Machine-learning estimates, not calculations

polar orthorhombic HfO2, Mn atom at an interstitial site [+4] by ML-estimated r2SCAN -> activation energy for migration 2.93 eV
wurtzite GaN in P63mc, beryllium in place of one gallium atom paired with an Y_Ga substitution by ML-HSE06 -> binding energy (attraction positive) for Be_Ga(0) + Y_Ga(0) → Be_Ga–Y_Ga(0) 0.36 eV
Si3N4 in P63/m, Ta migration by the interstitial mechanism, β-phase, charge +3 by ML-predicted HSE06 -> migration barrier 1.02 eV
zinc-blende InP, K at an In site paired with Mg in place of one In atom by estimated HSE06 -> energy released by the reaction K_In(0) + Mg_In(-1) → K_In–Mg_In(-1) 0.32 eV
c-Si, Co at an interstitial site next to vanadium at an interstitial site by estimated HSE06 (remark: shallow levels aren't counted) -> transition level ε(0/+1) measured from the VBM 0.75 eV
SrTiO3, P(i) carrying total charge +1, tetragonal by surrogate r2SCAN -> hopping barrier for long-range diffusion 1.11 eV
zinc-blende BN, nearest-neighbour configuration of Nb occupying one B site and Zr occupying one B site by ML-estimated HSE06 (remark: shallow levels aren't counted) -> +1/0 thermodynamic level (from VBM) 4.08 eV
alpha-quartz GeO2 in P3121, extra, interstitial C atom beside La replacing a Ge atom by ML-estimated HSE06 -> binding energy (positive if they attract) (La_Ge(+1) + C_i(+2) → La_Ge–C_i(+3)) 0.42 eV
corundum (Al2O3), Mg_Al-S_O complex by surrogate HSE06 -> binding energy (positive if they attract) (Fermi level at mid-gap) 0.01 eV
C-type Y2O3, complex of silver replacing an yttrium atom and substitutional zinc on the yttrium sublattice by ML-HSE06 -> binding energy of the complex formed via Ag_Y(0) + Zn_Y(+1) → Ag_Y–Zn_Y(+1) 1.05 eV
α-quartz SiO2 in P3221, O vacancy adjacent to the Nb_Si substitutional defect by surrogate HSE06 -> binding energy (positive if they attract) (Nb_Si(+1) + v_O(+2) → Nb_Si–v_O(+3)) -0.73 eV
wurtzite AlN, B on Al's site next to interstitial Cl by ML-estimated HSE06 -> binding energy of the pair in charge state 0 1.39 eV
4H-SiC in P63mc, Ge_Si-H_i pair by ML-HSE06 -> binding energy for all-neutral constituents 0.01 eV
Hf0.5Zr0.5O2 in hafnia's polar orthorhombic form, with Hf and Zr in alternate (001) planes, fluorine in place of one oxygen atom next to a cobalt atom at an interstitial site by surrogate HSE06 (remark: shallow levels aren't counted) -> transition level above valence band (+4/+3) 1.31 eV
A-La2O3, Be_i defect paired with the Li-on-La substitution at nearest-neighbour distance by surrogate HSE06 (remark: shallow levels aren't counted) -> position of the +2/0 level above the VBM 0.99 eV
MgO in Fm-3m, one P atom in place of a host O atom adjacent to one Sc atom in place of a host Mg atom by ML-HSE06 (remark: shallow levels aren't counted) -> thermodynamic +1/0 level above the valence band 2.2 eV
SiGe, ordered as zinc blende (the real alloy is random), complex of iron substituting for silicon and magnesium substituting for silicon by surrogate HSE06 -> binding energy with pair and constituents neutral 0.46 eV
cubic BAs, Ba_B-Hf_B pair by ML-predicted HSE06 -> binding energy (positive if they attract) (between neutral defects) 1.39 eV
orthorhombic Si2N2O, substitutional B on the Si sublattice next to Nb on the Si site by ML-predicted HSE06 -> association energy for B_Si(-1) + Nb_Si(-1) → B_Si–Nb_Si(-2) -0.32 eV
zinc-blende ZnTe, nearest-neighbor pair of Si substituting for Zn and As in place of one Te atom by ML-estimated HSE06 -> binding energy (positive if they attract) (As_Te(-1) + Si_Zn(0) → As_Te–Si_Zn(-1)) 0.5 eV
cubic In2O3, vanadium at an interstitial site next to a substitutional titanium impurity at the indium site by ML-predicted HSE06 hybrid DFT -> binding energy Eb ((Ti_{In}-vanadium_{i})^3+ from Ti_{In}^+ + vanadium_{i}^2+, isolated defects minus complex) -0.51 eV
rutile TiO2, interstitial Ni in the first coordination shell of the Al-on-Ti substitution by ML-estimated HSE06 (remark: shallow levels aren't counted) -> E(+2/+1) − E_VBM 0.33 eV
rhombohedral LaAlO3, single S atom replacing O adjacent to Si at a site normally held by Al by ML-predicted HSE06 (remark: shallow levels aren't counted) -> +5/+3 charge-state transition energy above the VBM 0.91 eV
rutile SnO2, complex of Be on the Sn site and an extra, interstitial N atom by estimated HSE06 -> binding energy of the complex formed via Be_Sn(0) + N_i(+2) → Be_Sn–N_i(+2) 2.93 eV
BeO in P63mc, migration of interstitial Cr, wurtzite, charge 0 by estimated r2SCAN -> migration barrier 1.09 eV
litharge-type SnO, -1 state of O-site As with an adjacent O vacancy by ML-r2SCAN -> diffusion barrier 2.2 eV
C in Fd-3m, H_i-Ni_i complex by ML-HSE06 -> binding energy (positive if they attract) (Fermi level at the valence band's top) -0.35 eV
germanium, first-neighbour pair formed by the S-on-Ge substitution and interstitial Be by ML-estimated HSE06 (remark: shallow levels aren't counted) -> +2/0 charge-state transition energy above the VBM 0.35 eV
tungstenite (WS2) in P63/mmc, one H atom in an interstitial position directly beside the Ga_W substitutional defect by estimated HSE06 -> stabilization energy of the pair in Ga_W(-1) + H_i(+1) → Ga_W–H_i(0) 0.98 eV